Compound & Method & Remark & Result \\
\hline
LaGa$_{0.75}$Sc$_{0.25}$O$_{3}$/PbZr$_{0.75}$Sn$_{0.25}$O$_{3}$ heterostructure, strained to PbSnO$_{3}$ (001) & an ML model of a dielectric-dependent hybrid+SOC & this method failed a lab check & conduction-band edge of PbZr$_{0.75}$Sn$_{0.25}$O$_{3}$ above that of LaGa$_{0.75}$Sc$_{0.25}$O$_{3}$ -1.99 eV \\
Ba0.5Sr0.5Sn0.5Ti0.5O3/PbSnO3 on BaZr0.75Sn0.25O3(001) & an ML model of a dielectric-dependent hybrid+SOC & this method failed a lab check & conduction-band edge of PbSnO$_{3}$ above that of Ba$_{0.5}$Sr$_{0.5}$Sn$_{0.5}$Ti$_{0.5}$O$_{3}$ -1.00 eV \\
KTaO$_{3}$/SrZrO$_{3}$ heterostructure, strained to SrTiO$_{3}$ (001) & an ML model of a dielectric-dependent hybrid+SOC & this method failed a lab check & conduction-band edge of SrZrO$_{3}$ above that of KTaO$_{3}$ 1.93 eV \\
β-(Al$_{0.375}$Ga$_{0.625}$)$_{2}$O$_{3}$/β-(In$_{0.25}$Ga$_{0.75}$)$_{2}$O$_{3}$ heterostructure, strained to β-Ga$_{2}$O$_{3}$ (001) & an ML model of a dielectric-dependent hybrid+SOC & this method failed a lab check & conduction-band edge of β-In$_{0.5}$Ga$_{1.5}$O$_{3}$ above that of β-Al$_{0.75}$Ga$_{1.25}$O$_{3}$ -0.97 eV \\
YScO$_{3}$/LaAl$_{0.5}$Sc$_{0.5}$O$_{3}$ heterostructure, strained to KTaO$_{3}$ (001) & an ML model of a dielectric-dependent hybrid+SOC & this method failed a lab check & conduction-band edge of LaAl$_{0.5}$Sc$_{0.5}$O$_{3}$ above that of YScO$_{3}$ -0.30 eV \\
β-Al$_{0.25}$In$_{0.5}$Ga$_{1.25}$O$_{3}$/β-(Al$_{0.375}$Ga$_{0.625}$)$_{2}$O$_{3}$ heterostructure, strained to β-Ga$_{2}$O$_{3}$ (001) & an ML model of a dielectric-dependent hybrid+SOC & this method failed a lab check & conduction-band edge of β-Al$_{0.75}$Ga$_{1.25}$O$_{3}$ above that of β-Al$_{0.25}$In$_{0.5}$Ga$_{1.25}$O$_{3}$ 0.82 eV \\
Ba$_{0.5}$Sr$_{0.5}$Zr$_{0.25}$Sn$_{0.75}$O$_{3}$/K$_{0.5}$Na$_{0.5}$Ta$_{0.25}$Nb$_{0.75}$O$_{3}$ heterostructure, strained to KTaO$_{3}$ (001) & an ML model of a dielectric-dependent hybrid+SOC & this method failed a lab check & conduction-band edge of K$_{0.5}$Na$_{0.5}$Ta$_{0.25}$Nb$_{0.75}$O$_{3}$ above that of Ba$_{0.5}$Sr$_{0.5}$Zr$_{0.25}$Sn$_{0.75}$O$_{3}$ -1.75 eV \\
K$_{0.5}$Na$_{0.5}$TaO$_{3}$/K$_{0.5}$Na$_{0.5}$SbO$_{3}$ heterostructure, strained to SrTiO$_{3}$ (001) & an ML model of a dielectric-dependent hybrid+SOC & this method failed a lab check & conduction-band edge of K$_{0.5}$Na$_{0.5}$SbO$_{3}$ above that of K$_{0.5}$Na$_{0.5}$TaO$_{3}$ -1.98 eV \\
Ba$_{0.5}$Pb$_{0.5}$Zr$_{0.5}$Sn$_{0.5}$O$_{3}$/LaSc$_{0.75}$In$_{0.25}$O$_{3}$ heterostructure, strained to BaTiO$_{3}$ (001) & an ML model of a dielectric-dependent hybrid+SOC & this method failed a lab check & conduction-band edge of LaSc$_{0.75}$In$_{0.25}$O$_{3}$ above that of Ba$_{0.5}$Pb$_{0.5}$Zr$_{0.5}$Sn$_{0.5}$O$_{3}$ 1.99 eV \\
PbSnO$_{3}$/La$_{0.5}$Y$_{0.5}$ScO$_{3}$ heterostructure, strained to PbHfO$_{3}$ (001) & an ML model of a dielectric-dependent hybrid+SOC & this method failed a lab check & conduction-band edge of La$_{0.5}$Y$_{0.5}$ScO$_{3}$ above that of PbSnO$_{3}$ 2.55 eV \\
BaSnO$_{3}$/AgTaO$_{3}$ heterostructure, strained to NaNbO$_{3}$ (001) & an ML model of a dielectric-dependent hybrid+SOC & this method failed a lab check & conduction-band edge of AgTaO$_{3}$ above that of BaSnO$_{3}$ 0.53 eV \\
LaGaO3/SrZr0.5Hf0.5O3 on KNbO3(001) & an ML model of a dielectric-dependent hybrid+SOC & this method failed a lab check & conduction-band edge of SrZr$_{0.5}$Hf$_{0.5}$O$_{3}$ above that of LaGaO$_{3}$ 0.19 eV \\
Ba0.5Pb0.5SnO3/AgNbO3 on LaGa0.5Sc0.5O3(001) & an ML model of a dielectric-dependent hybrid+SOC & this method failed a lab check & conduction-band edge of AgNbO$_{3}$ above that of Ba$_{0.5}$Pb$_{0.5}$SnO$_{3}$ -0.35 eV \\
β-AlIn0.25Ga0.75O3/β-Al1.5In0.25Ga0.25O3 on β-Ga2O3(001) & an ML model of a dielectric-dependent hybrid+SOC & this method failed a lab check & conduction-band edge of β-Al$_{1.5}$In$_{0.25}$Ga$_{0.25}$O$_{3}$ above that of β-AlIn$_{0.25}$Ga$_{0.75}$O$_{3}$ 0.33 eV \\
SrTiO3/BiGaO3 on SrGeO3(001) & an ML model of a dielectric-dependent hybrid+SOC & this method failed a lab check & conduction-band edge of BiGaO$_{3}$ above that of SrTiO$_{3}$ 0.62 eV \\
KNbO$_{3}$/BiScO$_{3}$ heterostructure, strained to SrTiO$_{3}$ (001) & an ML model of a dielectric-dependent hybrid+SOC & this method failed a lab check & conduction-band edge of BiScO$_{3}$ above that of KNbO$_{3}$ 1.49 eV \\